Al0.72Zn0.17Si0.11O1.47 glass was studied in ML-r2SCAN+rVV10 (remark: a learned potential made the glass), where its modulus of elasticity in tension equals 133 GPa.

Ca3AsBr3 in P-421m was studied in ML-r2SCAN+rVV10, where its modulus of elasticity in shear equals 19.5 GPa.

Sn0.48In0.29Hf0.23O1.855 glass was studied in ML-r2SCAN+rVV10 (remark: a learned potential made the glass), where its density equals 7.33 g/cm3.

Tb2Ga6Si2PdSe2 in I4/mmm was studied in ML-DFT (r2SCAN), where its resistivity ρ at 300 K equals 40.1 μΩ-cm.

K2MgHf2Se6 in I41/acd was studied in ML-r2SCAN+rVV10, where its modulus of elasticity in shear equals 21.7 GPa.

Within ML-r2SCAN+rVV10, Ge55Sb7Se38 glass (remark: a learned potential made the glass) is found to have a modulus of elasticity in tension of 40.2 GPa.

C replacing O in calcium-ferrite-type CaCo2O4 was studied in ML-hybrid DFT (HSE06) (remark: further charges may be stable), where its (0/−) level relative to the valence band maximum equals 2.39 eV.

NaVP2Pt12Se3S15 in P-1 was studied in ML-r2SCAN and r2SCAN+rVV10, where its total (electronic + ionic) dielectric constant equals 13.3.

Within ML-DFT (PBEsol), MnNi14Cu in P4/mmm is found to have a compression modulus of 220 GPa.

the interface of β-Al1.5In0.25Ga0.25O3 with β-Al0.75In0.5Ga0.75O3, (001) orientation, at the in-plane lattice constant of β-Al1.5In0.25Ga0.25O3 was studied in an ML model of a dielectric-dependent hybrid with spin–orbit coupling (remark: this method failed a lab check), where its VBO (first layer relative to the second layer) equals -0.46 eV.

Within ML-r2SCAN+rVV10, Rb3Ba3CdI11 in Pnma is found to have a compression modulus of 15.5 GPa.

a film of orthorhombic GdAlO3(110) on orthorhombic Ag3PSe4(010) was studied in ML-r2SCAN+rVV10 with HSE06 band edges (remark: 4f levels left out), where its VBO (film relative to the substrate) equals -2.14 eV.